ML-DFT-HSE06 gives rhombohedral RhYSr3O6 (R-3c) a high-frequency dielectric constant ε∞ of 4.10.

ML-DFT-r2SCAN predicts that CuZn2AlS4 (P1) has a high-frequency dielectric constant ε∞ of 5.78.

ML-r2SCAN and HSE06 gives trigonal Sr10O26P6 (P-3) a high-frequency dielectric constant ε∞ of 2.67.

ML-r2SCAN+U and HSE06 predicts that LiLuMnO3 (Cmcm) has a high-frequency dielectric constant ε∞ of 3.62.

ML-DFT-r2SCAN predicts that tetragonal Cs2IF (P4/nmm) has a high-frequency dielectric constant ε∞ of 2.67.

ML-r2SCAN+U and HSE06 predicts that orthorhombic RbVH2P2S6 (Cmc21) has a high-frequency dielectric constant ε∞ of 4.31.

ML-DFT-r2SCAN gives triclinic Ga3Ge7Te2As3S5 (P-1) a clamped-ion permittivity ε∞ computed with the r2SCAN functional of 10.0.

ML-DFT-r2SCAN predicts that Sr7FeSi8S24 (Pm) has a clamped-ion permittivity ε∞ computed with the r2SCAN functional of 4.64.

ML-DFT-HSE06 gives ZnSiN2 (P63/mmc) a high-frequency dielectric constant ε∞ of 5.16.

ML-DFT-HSE06 predicts that triclinic Bi2CaS4 (P1) has a high-frequency dielectric constant ε∞ of 8.7.

ML-DFT-HSE06 gives monoclinic Sn4PbZnNa2 (Cc) a high-frequency dielectric constant ε∞ of 23.1.

ML-DFT-HSE06 gives orthorhombic ScGe2PSe6S6 (Ama2) a high-frequency dielectric constant ε∞ of 5.09.

ML-r2SCAN+U and HSE06 predicts that rhombohedral ScNi2BiO6 (R3) has a high-frequency dielectric constant ε∞ of 5.01.

ML-r2SCAN and HSE06 predicts that Cd2TbRuO6 (P21/c) has a high-frequency dielectric constant ε∞ of 5.64.

ML-DFT-r2SCAN predicts that orthorhombic Ba3Tl2La3O9Br (C2221) has a high-frequency dielectric constant ε∞ of 4.88.

ML-r2SCAN and HSE06 gives monoclinic Ag3PO4 (silver orthophosphate) (C2/c) a high-frequency dielectric constant ε∞ of 3.84.

ML-DFT-r2SCAN predicts that hexagonal CuTb3SiSe7 (P63) has a clamped-ion permittivity ε∞ computed with the r2SCAN functional of 7.97.

ML-DFT-r2SCAN predicts that Ga24GdIn7N32 (P1) has a clamped-ion permittivity ε∞ computed with the r2SCAN functional of 6.13.

ML-r2SCAN+U gives monoclinic CeCaLi2O4 (C2/m) a high-frequency dielectric constant ε∞ of 3.80.

ML-HSE06, on the structure from r2SCAN gives cubic Gd2Te3O12 (Ia-3d) a high-frequency dielectric constant ε∞ of 3.25.

ML-DFT-r2SCAN predicts that triclinic Li3Cu(C6Ag4O3N)4·4H2O (P1) has a clamped-ion permittivity ε∞ computed with the r2SCAN functional of 4.23.

ML-r2SCAN+rVV10 and HSE06 gives NaSmMnSe3 (Cmcm) a high-frequency dielectric constant ε∞ of 5.47.

ML-PBE0 gives tetragonal SrRb6F8 (P4/mmm) a high-frequency dielectric constant ε∞ of 1.89.

ML-r2SCAN+U and HSE06 predicts that cubic Fe4O16As3 (P-43m) has a high-frequency dielectric constant ε∞ of 4.03.